formula; space group; theory; shear modulus of elasticity [GPa]
ZrTi6Cu; P4/mmm; ML-r2SCAN; 40.8
MgPdIr; Imma; ML-r2SCAN; 68
Ba2AuRhO6; Fm-3m; ML-r2SCAN; 52
KY2Na3O6; Pbcn; ML-r2SCAN+U; 43.3
Cu2TeS2; C2/m; ML-r2SCAN+rVV10; 15.0
Zr3Pt2CuIn2Sb; I-4m2; ML-r2SCAN; 65
Hf7Ge; Fm-3m; ML-r2SCAN; 47.4
NaFeGeO4; Pnma; ML-r2SCAN; 58
KBaRhMoO6; F-43m; ML-r2SCAN; 103
YTiAlIn8Pt5; P-4m2; ML-r2SCAN; 37.1
InAsSe3; P21/c; ML-r2SCAN; 8.7
Ti3C2N; Immm; ML-PBEsol; 212
LiInGaGeAs; Pmm2; ML-r2SCAN+rVV10; 40.7
Ba2CdIrO6; Fm-3m; ML-r2SCAN; 56
Hf2ZrW2C5; R-3m; ML-r2SCAN; 214
Li2Pu4CoS2O18; P21/c; ML-r2SCAN; 40.3
Ti3VHg6; I4/mmm; ML-PBEsol; 30.2
NaHf2(TaO4)3; P-3; ML-r2SCAN+rVV10; 58
MoAl6; C2/m; ML-r2SCAN; 69
Sc6Co2Si; Pnma; ML-r2SCAN; 36.2
NbRh6Se2; I4mm; ML-r2SCAN; 66
Ba2CaV2Si4O14; P1; ML-r2SCAN+U+rVV10; 40.9
Mo2SiS6; Aem2; ML-r2SCAN+rVV10; 24.4
Ga8Ni; I4/mmm; ML-r2SCAN; 13.1